tin selenide Sn4Se9 in Pca21, #29, F_Se defect by ML-r²SCAN+rVV10 with HSE06 band edges (remark: further charges may be stable) => transition level below conduction band (0/-1) 0.51 eV